compound  symmetry  case  functional  remark  result
CrIr$_6$Mn  R32  -  ML-r²SCAN  -  bulk modulus K 303 GPa
Ge$_5$Se$_6$  C2  -  ML-r²SCAN  -  G 12.2 GPa
Bi2Hg3S2Cl8  C2/m  at 300 K  ML-r²SCAN+rVV10  -  phonon thermal conductivity of the isotopically pure crystal 0.73 W m-1 K-1
F$_{24}$Ge$_3$Mn$_4$Si  I$\bar{4}$2m  T = 300 K  ML-r²SCAN+U  -  phonon thermal conductivity of the isotopically pure crystal 1.21 W m-1 K-1
tellurium silicon lead aluminum oxide glass (Te$_{0.53}$Si$_{0.25}$Pb$_{0.2}$Al$_{0.02}$O$_{1.79}$)  -  -  ML-r²SCAN+rVV10  a learned potential made the glass  formation energy per atom -1.65 eV/atom
Co$_2$Hf$_7$Sn$_2$  Imm2  -  ML-r²SCAN  -  Drude plasma energy ħΩ_p 2.93 eV
O$_{12}$Se$_3$Yb$_2$  P2$_1$/c  -  ML-HSE06  -  high-frequency dielectric constant 2.77
GeSiS2Se2  C2  -  ML-r²SCAN+rVV10  -  estimated band-gap energy 2.09 eV